| Compound | Theory | Interface energy [J/m²] |
|---|---|---|
| interface between GdSi2 and CdSe(000-1) | ML-DFT (r2SCAN) | -1.21 |
| interface between ScIr2 and GaAs(110) | ML-DFT (r2SCAN) | 0.39 |
| interface between BeAu and Ge(110) | ML-DFT (r2SCAN) | 0.81 |
| interface between Ti2Ga3 and BP(110) | ML-DFT (r2SCAN) | 1.37 |
| interface between Y2C and Ge(100) | ML-DFT (r2SCAN) | -1.14 |
| CoSn2 on ZnO(0001) | ML-DFT (r2SCAN) | 0.76 |
| CuS2 on AlN(000-1) | ML-DFT (r2SCAN) | 1.09 |
| interface between Ru and ZnO(10-10) | ML-DFT (r2SCAN) | 2.71 |
| interface between TiSi and ZnSe(110) | ML-DFT (r2SCAN) | 0.61 |
| interface between TaPt2 and N-terminated diamond(100) | ML-DFT (r2SCAN) | 3.60 |
| interface between NbSi2 and c-BN(110) | ML-DFT (r2SCAN) | 3.98 |
| interface between Zr2Si and GaN(0001) | ML-DFT (r2SCAN) | -0.92 |
| interface between Y5Si3 and ZnS(001) | ML-DFT (r2SCAN) | -1.49 |
| interface between ScAg and BeTe(110) | ML-DFT (r2SCAN) | -0.57 |
| interface between La3Sn7 and InGaP2(001) | ML-DFT (r2SCAN) | -0.13 |
| interface between Hf2Si and diamond(110) | ML-DFT (r2SCAN) | 3.61 |
| interface between NbN and 4H-SiC(0001) | ML-DFT (r2SCAN) | -0.13 |
| interface between Be2Fe and Ga2AsP(001) | ML-DFT (r2SCAN) | 1.90 |
| interface between TaIr3 and β-Ga2O3(100) | ML-DFT (r2SCAN) | 2.16 |
| interface between TaSi2 and 4H-SiC(0001) | ML-DFT (r2SCAN) | 2.58 |
| interface between Mo and diamond(100) | ML-DFT (r2SCAN) | 4.08 |
| ZrGa on 3C-SiC(001) | ML-DFT (r2SCAN) | 1.86 |
| HfMo2 on Si(001), with segregated Mo | ML-DFT (r2SCAN) | 0.33 |
| interface between PtBi and Si(110), with Sc segregated at the interface | ML-DFT (r2SCAN) | -0.51 |
| interface between Pt3Te4 and InP(110) | ML-DFT (r2SCAN) | 0.46 |
| interface between Zr2Ni and InP(100) | ML-DFT (r2SCAN) | -1.16 |
| interface between ErAs and Si(111) | ML-DFT (r2SCAN) | 0.85 |
| interface between Ta2Co and Ga2AsSb(001) | ML-DFT (r2SCAN) | 0.76 |
| interface between Mo3Ga and GaN(0001) | ML-DFT (r2SCAN) | 2.00 |
| interface between YNi and ZnTe(001) | ML-DFT (r2SCAN) | -0.74 |
| RhSn on ZnO(10-10) | ML-DFT (r2SCAN) | 1.25 |
| interface between VN and AlP(001) | ML-DFT (r2SCAN) | 0.88 |